Estimates, from a fitted model

Columns: ML-estimated band gap [eV]; ML-estimated formation enthalpy [eV per atom]; ML-estimated volume per atom [Å³]; ML-estimated characteristic Debye temperature [K]; ML-estimated shear modulus [GPa]
NiO3, 1.17, -0.46, 9.94, 505, 60
CeIrO₄, 0.83, -2.29, 12.23, 384, 71
Mg2TlN2F, 2.21, -1.08, 13.79, 366, 49
Eu₇(SnS₃)₅, 1.42, -1.53, 24.8, 229, 23
Cs2LaBr5, 5.54, -2.24, 38.8, 134, 7.5
In₀.₅₁Cd₀.₄₉Sb₀.₄₅Te₀.₅₅, 0.76, -0.31, 33.7, 174, 17
K₀.₁₁H₀.₁₅Mn₀.₉₈Ru₀.₀₂O₂.₀₅, 1.20, -1.90, 11.20, 454, 48
ZnBi₂Se₄, 0.79, -0.45, 27.1, 176, 18
EuClO3.4Te0.6, 2.61, -2.26, 16.18, 270, 29
CsScSe₁.₉₆S₀.₀₄O₆, 5.15, -1.98, 17.19, 270, 19
AlGeCl₄, 4.35, -1.39, 28.0, 170, 5.9
CuGeS₄Zn, 2.15, -0.61, 19.90, 320, 29
BiSCl₀.₉I₀.₁, 1.82, -0.67, 25.9, 162, 15
Al₂ZnTe₁.₂S₂.₈, 3.32, -1.08, 23.7, 297, 26
Sn₂Sb₂Te₂Se₃, 0.60, -0.30, 29.0, 179, 18
In₂S₀.₂₃Se₂.₇₇ (Pnma), 1.65, -0.63, 27.1, 182, 16
CdHg3(SeCl2)2, 2.35, -0.76, 27.1, 135, 10
Cs₄Si₅Sb₈Se₂₄, 1.81, -0.57, 30.0, 157, 11
Sn0.28Te0.55Pb0.72Se0.45, 0.08, -0.39, 30.8, 177, 24
CdCu2SiTe4 (I-4), 1.40, -0.25, 27.4, 206, 21
Ba₃Ge₀.₃Si₀.₇S₅, 3.26, -1.96, 27.1, 240, 21
BaYCuS₃, 2.41, -1.96, 23.0, 286, 32
Sr₂Mn₅O₆, 2.74, -2.27, 13.02, 434, 57
Al₀.₇₉₆In₀.₁₉₉Eu₀.₀₀₅As₀.₂₅P₀.₇₅O₄, 5.99, -2.70, 13.19, 459, 32
K2Si0.02AgSn0.98S4, 2.31, -0.86, 26.9, 193, 11
Si0.96Ge0.04, 1.07, -0.05, 20.2, 598, 61
EuCr₂BiO₉, 1.76, -2.07, 14.32, 296, 28
Ca2VBrO4, 3.32, -2.92, 16.06, 366, 28
Sn₄SO₃, 1.04, -1.21, 20.0, 272, 24
CsPb₀.₁₉Sn₀.₈₁I₃, 1.28, -1.04, 46.0, 116, 7.4
BaLiNbO4 (Pnma), 4.96, -2.98, 15.31, 330, 31
GaP₀.₅₇Sb₀.₄₃, 1.47, -0.37, 23.5, 346, 44